Q: What does ML-DFT (r2SCAN) give for CaNi₄Sb₂ (P4₂/mnm)?
A: The unscreened Drude plasma frequency ħω_p is 3.09 eV.

Q: What does ML-DFT (r2SCAN) give for Nb₂Ni₃ (Fdd2)?
A: The K is 215 GPa.

Q: What does ML-DFT (r2SCAN) give for a (012)-oriented FOY surface (Fddd)?
A: The position of filled surface states above the valence band edge is 0.308 eV.

Q: What does ML-DFT (r2SCAN) give for Ge₅O₃₀Pt₅Ti₄Zr₆ (I222)?
A: The pressure coefficient of the band gap dE_g/dP is -3 meV/GPa.

Task: estimate the ML-r2SCAN+SOC result for GaAlCl4 (Pnna).
Answer: bandgap (r2SCAN, SOC included) 4.62 eV

Task: estimate the ML-r2SCAN+rVV10 shifted to the HSE06 gap result for C17H16FVO3S (P-1).
Answer: real refractive index (589 nm) 1.96

Q: What does ML-DFT (r2SCAN) give for ordered CdSe₁.₅S₀.₅ (P2₁)?
A: The density is 5.53 g/cm3.

Q: What does ML-r2SCAN+SOC give for As₂CaO₈Ti (Pmc2₁)?
A: The spin-splitting coefficient α_VB is 0.0638 eV Å.